Surrogate-model predictions

compound & space group & system & theory & result \\
\hline
Si2N2O & Cmc21 & Ta on interstitial sites in charge state +1, orthorhombic & estimated HSE06 & activation energy for migration 0.88 eV \\
ZnSe & F-43m & interstitial C diffusion, zinc-blende, charge 0 & ML-r2SCAN & rate-limiting migration barrier 0.98 eV \\
CdTe & F-43m & Pt atom at an interstitial site with charge +1, zinc-blende & ML-estimated HSE06 & activation energy for migration 0.52 eV \\
ZnTe & - & Ta atom at an interstitial site in charge state 0, zinc-blende & ML-r2SCAN & activation energy for migration 1.31 eV \\
SnO & P4/nmm & Co migration by the interstitial mechanism, tetragonal, charge +3 & ML-r2SCAN & activation energy for migration 0.95 eV \\
tetragonal ZrO2 & - & Se_int with charge 0 & estimated r2SCAN & migration barrier 1.04 eV \\
Al2O3 & - & +2 state of Te(O) diffusing via V(O), corundum & surrogate HSE06 & migration barrier 3.24 eV \\
MoS2 & P63/mmc & +1 state of interstitially diffusing Sb, bulk 2H & surrogate r2SCAN & kinetic barrier to long-range diffusion 0.94 eV \\
monoclinic HfO2 & P2_1/c & interstitial vanadium diffusion, q = +3 & surrogate HSE06 hybrid DFT & migration barrier 2.58 eV \\
Ta & Im-3m & La_Ta–V_Ta complex, bcc & surrogate r2SCAN & diffusion barrier 1.26 eV \\
CaF2 & Fm-3m & Cr migration by the interstitial mechanism, fluorite-type, charge +2 & ML-predicted r2SCAN & energy barrier for diffusion (excluding formation) 1.85 eV \\
SiC & P63mc & Si-site Na with an adjacent Si vacancy carrying total charge -1, 4H & ML-predicted HSE06 & energy barrier for diffusion (excluding formation) 4.97 eV \\
BAs & - & interstitial Mn atoms with charge +1, zinc-blende & surrogate r2SCAN & migration energy 1.82 eV \\
InGaZnO4 & P2/m & Mn interstitial carrying total charge 0, ordered crystalline & estimated r2SCAN & migration energy 0.45 eV \\
ZnS & F-43m & interstitial Cu diffusion, zinc-blende, charge +2 & estimated r2SCAN & long-range migration barrier 0.47 eV \\
ZnO & P63mc & Te_O-V_O pair, q = 0, wurtzite & ML-estimated r2SCAN & migration energy 2.87 eV \\
La2O3 & P-3m1 & -5 state of substitutional Na on the La sublattice diffusing with a La vacancy, hexagonal & ML-r2SCAN & activation energy for migration 1.66 eV \\
WSe2 & P63/mmc & copper migration by the interstitial mechanism, bulk 2H, charge +1 & surrogate r2SCAN & migration barrier 0.63 eV \\
zinc-blende AlAs & - & interstitially diffusing Pd [+1] & estimated r2SCAN & long-range migration barrier 0.38 eV \\
GaAs & - & Fe atom at an interstitial site carrying total charge +2, zinc-blende & estimated HSE06 & long-range migration barrier 0.63 eV \\
GeO2 & P3121 & Sb migration by the interstitial mechanism, α-quartz, charge -1 & surrogate r2SCAN & diffusion barrier 1.07 eV \\
diamond & - & interstitial Fe atoms [0] & ML-HSE06 & energy barrier for diffusion (excluding formation) 1.39 eV \\
Si & Fd-3m & diffusing W interstitials, q = 0, diamond-cubic & estimated HSE06 & migration barrier 2.03 eV \\
Y3Al5O12 & Ia-3d & interstitial S atoms carrying total charge 0, garnet & ML-estimated HSE06 & migration barrier 0.71 eV \\
Cu2O & - & interstitial P atom with charge +5, cuprite & ML-HSE06 & hopping barrier for long-range diffusion 1.71 eV \\
C54 TiSi2 & - & Sr_Si + V_Si complex & ML-r2SCAN & migration barrier 1.74 eV \\
fcc Al & - & substitutional Sr on the Al sublattice diffusing with a Al vacancy & ML-predicted r2SCAN & energy barrier for diffusion (excluding formation) 1.45 eV \\
LiTaO3 & R3c & In migration by the interstitial mechanism, rhombohedral, charge +1 & surrogate r2SCAN & migration barrier 1.27 eV \\
BeO & P63mc & vacancy-mediated C diffusion, wurtzite, on O's site, paired with a vacancy of O, charge +2 & ML-r2SCAN & energy barrier for diffusion (excluding formation) 2.79 eV \\
Ge & Fd-3m & +1 state of mobile interstitial K, diamond-cubic & ML-predicted HSE06 & migration barrier 1.33 eV \\
Si3N4 & - & 0 state of diffusing C interstitials, β-phase & ML-estimated r2SCAN & hopping barrier for long-range diffusion 1.14 eV \\
fcc Ir & - & Re_Ir with a neighbouring V_Ir & estimated r2SCAN & long-range migration barrier 2.54 eV \\